ML-r2SCAN+rVV10 predicts that ZnYb₂Sr₃SeO₁₀ in Pnma has a formation energy per atom of -2.66 eV per atom.
ML-r²SCAN gives Bi₈La₂CaSr₂O₂₀ in P1̄ (for T = 300 K) a κ_L (isotopically pure) of 1.18 W m-1 K-1.
ML-r2SCAN with HSE06 band edges predicts that the Nb₃In/InAlP₂(110) contact (remark: this method failed a lab check) has an n-type Schottky barrier height of 0.96 eV.
ML-r2SCAN+rVV10 predicts that Ge₃P₂NO₁₂F₃ in Pnma has a K_0 of 64 GPa.
ML-r²SCAN predicts that amorphous Bi48Al33Si19 oxide (remark: a learned potential made the glass) has a total dielectric constant (electronic + ionic) of 14.9.
ML-RPBE gives the (0001) surface of Mg₂CaN₂ in P3̄m1 a H adsorption energy (RPBE) of 0.13 eV.
ML-r2SCAN with hybrid band edges predicts that Si₃Ge covered by a-Ti₀.₈Y₀.₂O₁.₉ (remark: a learned potential made the glass; this method failed a lab check) has a ΔE_c (Ti₀.₈Y₀.₂O₁.₉ minus Si₃Ge) of 0.50 eV.
ML-GW (G₀W₀@r2SCAN) gives ordered Mg₀.₃Zn₀.₆Hg₀.₁Se₀.₆S₀.₄ in C2/m an estimated VBM–CBM gap of 2.71 eV.
ML-r²SCAN predicts that Na₃PrB₂O₆ in P2₁/c has an ε(0) of 9.5.
ML-r²SCAN predicts that Au alloyed with F (T = 500 K) has a segregation free energy at grain boundaries (ΔF_seg) of -0.47 eV.
ML-r²SCAN gives the (0001) surface of Ir3Zn2 in P-3m1 an E_vac − E_F of 4.88 eV.
ML-r²SCAN predicts that RhIr₆Ni₁₆Zn₄Ti in F4̄3m has a plasma energy of 3.08 eV.
ML-r2SCAN with HSE06 band edges predicts that the PtBi₂/Si(111) contact (remark: this method failed a lab check) has an n-type Schottky barrier height of 0.71 eV.
ML-r²SCAN gives L21 AlTiFe₂ a bulk resistivity at room temperature of 39.3 uOhm cm.
ML-r²SCAN predicts that Lu2Ag in I4/mcm has a plasma energy of 3.00 eV.
ML-r²SCAN predicts that NiV₆As in Pm3̄ has a formation energy per atom of -0.28 eV per atom.